Estimated by a model fitted to DFT

crystal & space group & case & theory & migration barrier [eV] \\
\hline
3C-SiC & F$\bar{4}$3m, no. 216 & vacancy-assisted diffusion of substitutional nickel on carbon sites, q = 0 & estimated r²SCAN & 5.04 \\
zircon-type HfSiO$_4$ & I4$_1$/amd, no. 141 & rhenium hopping between interstitial positions, q = +1 & ML-predicted HSE06 & 1.54 \\
zinc-blende AlAs & F$\bar{4}$3m, no. 216 & silicon hopping between interstitial positions, q = +2 & surrogate r²SCAN & 1.05 \\
WC-type TaN & P$\bar{6}$m2, no. 187 & vacancy-assisted diffusion of substitutional scandium on nitrogen sites & ML-r²SCAN & 4.86 \\
zinc-blende GaP & F$\bar{4}$3m, no. 216 & tin hopping between interstitial positions, q = +4 & ML-predicted r²SCAN & 2.01 \\
diamond-cubic Ge & Fd$\bar{3}$m, no. 227 & chlorine hopping between interstitial positions, q = -1 & surrogate r²SCAN & 1.16 \\
hcp Ti & P6$_3$/mmc, no. 194 & vacancy-assisted diffusion of substitutional boron on titanium sites & estimated r²SCAN & 1.17 \\
tetragonal ZrO$_2$ & P4$_2$/nmc, no. 137 & vacancy-assisted diffusion of substitutional aluminum on zirconium sites, q = -5 & surrogate HSE06 & 2.59 \\